Surrogate-model predictions for real and hypothetical materials:

According to ML-r²SCAN+rVV10, the AgMg (110)/Pb-terminated tetragonal perovskite-type PbTiO3 (100) interface has an interfacial distance of 2.53 Å.

According to ML-r²SCAN+rVV10, Sb(0001) on MgB-ended MgB2(10−14) (aluminium diboride structure) has an interfacial distance of 1.71 Å.

According to ML-r²SCAN+rVV10, RuAl(110) on GaPO4(01−12) (berlinite structure) has an interfacial distance of 1.62 Å.

At the ML-r²SCAN+rVV10 level, Pb(001) on Zr-ended Zr2SnC(0001) (211 MAX structure) shows an interfacial distance of 2.51 Å.

According to ML-r²SCAN+rVV10, the Cd (0001)/α-MoB-type MoB (112) interface has an interfacial distance of 2.20 Å.

At the ML-r²SCAN+rVV10 level, the Co (0001)/scheelite-type CaMoO4 (112) interface shows an interfacial distance of 1.27 Å.

At the ML-r²SCAN+rVV10 level, the TiAl (101)/Mg-terminated aluminium diboride-type MgB2 (0001) interface shows an interfacial distance of 2.57 Å.

At the ML-r²SCAN+rVV10 level, the W (110)/A-type sesquioxide-type La2O3 (0001) interface shows an interfacial distance of 1.65 Å.

At the ML-r²SCAN+rVV10 level, the Ba (110)/TiO2 (101) (anatase type) interface shows an interfacial distance of 1.66 Å.

At the ML-r²SCAN+rVV10 level, Pd(111) on TaN(10−11) (ε-TaN structure) shows an interfacial distance of 1.69 Å.

According to ML-r²SCAN+rVV10, the Sn (100)/thortveitite-type Sc2Si2O7 (111) interface has an interfacial distance of 2.51 Å.

At the ML-r²SCAN+rVV10 level, Nb(110) on Ta-ended Ta2N(0001) (ε-Fe2N structure) shows an interfacial distance of 2.34 Å.

At the ML-r²SCAN+rVV10 level, the NiAl (110)/bismite-type Bi2O3 (−101) interface shows an interfacial distance of 1.91 Å.

According to ML-r²SCAN+rVV10, the La (001)/C-terminated ζ-Fe2N-type W2C (110) interface has an interfacial distance of 1.89 Å.

At the ML-r²SCAN+rVV10 level, the Rh (111)/ZrO2 (001) (baddeleyite type) interface shows an interfacial distance of 1.73 Å.

According to ML-r²SCAN+rVV10, the Sb (0001)/Al2O3 (11−20) (corundum type) interface has an interfacial distance of 2.53 Å.

According to ML-r²SCAN+rVV10, the Na (110)/CuAl2-type Ta2Si (101) interface has an interfacial distance of 2.37 Å.

At the ML-r²SCAN+rVV10 level, the Au (001)/Mn5Si3-type Ti5Si3 (10−10) interface shows an interfacial distance of 1.70 Å.

According to ML-r²SCAN+rVV10, the Pt3Sn (111)/TiO2-terminated cubic perovskite-type BaTiO3 (001) interface has an interfacial distance of 2.31 Å.

According to ML-r²SCAN+rVV10, In(101) on ZrC(001) (rock salt structure) has an interfacial distance of 2.52 Å.

According to ML-r²SCAN+rVV10, the Cu (111)/FeB-type TiB (210) interface has an interfacial distance of 1.68 Å.

At the ML-r²SCAN+rVV10 level, the W (110)/N-terminated TaN (11−21) (ε-TaN type) interface shows an interfacial distance of 1.31 Å.

According to ML-r²SCAN+rVV10, the Cu (111)/SiO2 (100) (rutile type) interface has an interfacial distance of 2.70 Å.

At the ML-r²SCAN+rVV10 level, Cu(111) on Ti-ended Ti5Si3(0001) (Mn5Si3 structure) shows an interfacial distance of 1.46 Å.